Estimates only: a machine-learned model predicted what each named method would give, and no value below is a calculation or measurement. Some random noise has been added.

Here the relaxed separation work (lower of the values for leaving the impurity on the film or on the substrate) for the Ta(110)/YAlO3(100) (orthorhombic perovskite structure) boundary decorated with N at an areal density of 3.9 nm^-2 (remark: this method failed a lab check: a work of adhesion's change between two substrates) is given by ML-predicted r2SCAN+rVV10 as about 1.8 J/m2.
With ML-predicted r2SCAN+rVV10, the film-substrate work of separation (including relaxation, with the impurity remaining on the surface where it is more stable) for α-MoB-type WB(112) coated with NiAl(110), with 1.2e15 atoms/cm² of Cl at the boundary (remark: this method has passed no lab check, and failed one on pairs that react) is about 1.2 J/m².
For a system consisting of the Au(001)/lithium niobate-type LiTaO3(10-10) boundary decorated with Si at a coverage of 1 ML (remark: not checked against measurements), the ML-predicted r2SCAN relaxed separation energy per unit area is about 0.5 J/m2.
For a layer of Pd(111) on a substrate of Mo2C(101) (ζ-Fe2N structure) with 1.1e15 Mg atoms per square centimetre sandwiched between them (remark: this method has passed no lab check, and failed one on pairs that react), ML-predicted r2SCAN+rVV10 gives the relaxed adhesion energy (work per area to split the interface, minimized over which surface keeps the impurity) as about 3.1 J/m2.
Turning to CuAu(101) deposited over 6.2e14 P atoms per square centimetre on TiSi(210) (FeB structure) (remark: this method has passed no lab check, and failed one on pairs that react), the ML-predicted r2SCAN+rVV10 interfacial work of separation amounts to 1.3 J/m2.
Note that the ML-predicted r2SCAN+rVV10 relaxed work of separation (cost per unit area of detaching the film, with the impurity on the more favourable face) for Bi(0001) bonded to SiO2(110) (rutile structure) with 4.0 atoms of Ti per square nanometre in between (remark: this method failed a lab check: a work of adhesion's change between two substrates) is about 0.7 J/m².
The ML-predicted r2SCAN+rVV10 number for the relaxed separation energy per unit area of Pt3Sn(111) deposited over 1.4e15 B atoms per square centimetre on V-ended aluminium diboride-type VB2(0001) (remark: this method has passed no lab check, and failed one on pairs that react) is 3.5 J/m2.
Evaluating the relaxed work of separation for a film of Au(111) on Sr-ended cubic perovskite-type SrVO3(001) with 9.1e14 atoms/cm² of O at the interface (remark: not checked against measurements) with ML-predicted r2SCAN gives 1.0 J/m2.
Question: For Cu(111) in contact with ZrC(001) (rock salt structure) across an interface containing N at an areal density of 10.5 nm^-2 (remark: not checked against measurements), what is the work of separation (relaxed, with the impurity staying on whichever surface gives the lower energy) in ML-predicted r2SCAN? Answer: 0.9 J/m2.
The ML-predicted r2SCAN+rVV10 work of separation after relaxation for the Sb(0001)/FeB-type TiSi(210) boundary decorated with C at 1.67 monolayer coverage (remark: this method has passed no lab check, and failed one on pairs that react) is 0.58 J/m2.
Here the work of separation after relaxation for Sn(100) bonded to CaF2(111) (fluorite structure) with 3.5 F atoms per square nanometre in between (remark: not checked against measurements) is given by ML-predicted r2SCAN as about 0.2 J/m².
Next is the Rh(001)/quartz-type SiO2(0001) interface after the addition of a sheet density of 9.7e14 H atoms per cm² (remark: this method failed a lab check: a work of adhesion's change between two substrates), where ML-predicted r2SCAN+rVV10 puts the relaxed work of separation at 0.3 J/m2.
Note that the ML-predicted r2SCAN relaxed work of separation for a layer of Cu(111) on a substrate of corundum-type Al2O3(11-20) with an amount of Mg equivalent to 1/3 ML sandwiched between them (remark: not checked against measurements) is about 1.2 J/m2.
Modelling the CoAl(110)/Al-ended aluminium diboride-type AlB2(0001) interface with 4.7e14 atoms/cm² of H (remark: this method has passed no lab check, and failed one on pairs that react) with ML-predicted r2SCAN+rVV10, one finds that the relaxed work of separation (cost per unit area of detaching the film, with the impurity on the more favourable face) is 2.50 J/m2.
Entry for Pd(111) bonded to tetragonal zirconia-type ZrO2(101) with 13.2 C atoms per square nanometre in between (remark: this method failed a lab check: a work of adhesion's change between two substrates): ML-predicted r2SCAN+rVV10 film-substrate work of separation (including relaxation, with the impurity remaining on the surface where it is more stable) = about 0.5 J/m².
We consider anti-CdI2-type Nb2C(01-11) coated with CuAu(101), with B at 1.9 atoms per nm² at the boundary (remark: not checked against measurements), for which the ML-predicted r2SCAN relaxed interfacial work of separation is 2.77 J/m².
The short answer is that the ML-predicted r2SCAN+rVV10 work of adhesion (energy per area to part the interface into relaxed surfaces, leaving the impurity where the energy is lower) for an overlayer of Sb(0001) on B-ended ScB2(11-21) (aluminium diboride structure) with F at a dose of 7.6e14 cm^-2 at the buried interface (remark: this method has passed no lab check, and failed one on pairs that react) is 0.2 J/m2.
